Crystal	Space group	Method	Plasma frequency along the direction where it is lowest [eV]
Zn<sub>2</sub>Y<sub>2</sub>Pd intermetallic	C2/m	ML-r2SCAN	2.5
niobium yttrium oxide Nb<sub>2</sub>YO	Cmcm	ML-r2SCAN	2.6
mercury strontium copper antimonide HgSrCuSb<sub>2</sub>	Cmc2<sub>1</sub>	ML-r2SCAN+rVV10	1.9
Nd<sub>6</sub>DyMg<sub>3</sub>Ag<sub>3</sub>Rh<sub>3</sub>	P2<sub>1</sub>/m	ML-r2SCAN	2.0
calcium zirconium phosphide CaZrP	P4/nmm	ML-r2SCAN+rVV10	0.5
calcium titanium zirconium nitride CaTi<sub>3</sub>Zr<sub>2</sub>N<sub>6</sub>	C2/m	ML-r2SCAN	3.5
vanadium indium fluoride V<sub>2</sub>InF<sub>6</sub>	P-1	ML-r2SCAN+U	0.0
CaAl<sub>3</sub>Zn<sub>2</sub>Fe<sub>2</sub>Au<sub>3</sub>	Cm	ML-r2SCAN	2.1
LaRhGaP	P4/nmm	ML-r2SCAN	2.6
La<sub>2</sub>Y<sub>2</sub>MgGa<sub>6</sub>Pd<sub>2</sub>	P4/mbm	ML-r2SCAN	2.5
Yb<sub>2</sub>Ni<sub>5</sub>Zn<sub>12</sub> intermetallic	I4/mmm	ML-r2SCAN	2.9
barium silver tin phosphide BaAg<sub>2</sub>SnP<sub>2</sub>	P-3m1	ML-r2SCAN+rVV10	0.8
VCoPdIr intermetallic	Pmmm	ML-r2SCAN	3.6
WPd<sub>12</sub>Zn<sub>3</sub> intermetallic	P4/mmm	ML-r2SCAN	2.2
TiTa<sub>2</sub>Al<sub>2</sub> intermetallic	P4/mbm	ML-r2SCAN	2.6
yttrium magnesium telluride YMgTe<sub>2</sub>	Amm2	ML-r2SCAN+rVV10	0.3
AgAu<sub>3</sub>Zn<sub>4</sub> intermetallic	R-3m	ML-r2SCAN	8.3
Mg<sub>6</sub>MnPt<sub>5</sub> intermetallic	Immm	ML-r2SCAN	4.8
CaY4Ni3Ag4Pd3	I4/mmm	ML-r2SCAN	3.4
LaPtGa5	P4/mmm	ML-r2SCAN	4.2
VCoRh<sub>2</sub> intermetallic	P4/mmm	ML-r2SCAN	4.5
CoNiScGa2	I-4m2	ML-r2SCAN	2.6
La<sub>2</sub>NiTi<sub>3</sub>Sn<sub>4</sub> intermetallic	P-4m2	ML-r2SCAN	1.1
Mg<sub>2</sub>HfAu<sub>3</sub> intermetallic	P4/mmm	ML-r2SCAN	5.3